A fitted model's guesses:

compound, space group, system, theory, remark, result
β-Al1.5In0.25Ga0.25O3/β-AlIn0.25Ga0.75O3 interface (substrate: β-In0.25Ga1.75O3(001)), -, -, an ML model of a dielectric-dependent hybrid with spin–orbit coupling, this method failed a lab check, barrier height for holes going from β-Al1.5In0.25Ga0.25O3 to β-AlIn0.25Ga0.75O3 -0.14 eV
CaCr5S8, P21/m, -, ML-HSE06, -, predicted band gap 1.13 eV
Ga4Mg2Y(100) surface, C2/c, -, ML-RPBE, -, adsorption energy of atomic nitrogen at the GGA-RPBE level -0.30 eV
Ca3SrS4, Cmmm, at 300 K, ML-r2SCAN+rVV10, -, isotope-pure lattice thermal conductivity (LTC) 11.4 W/mK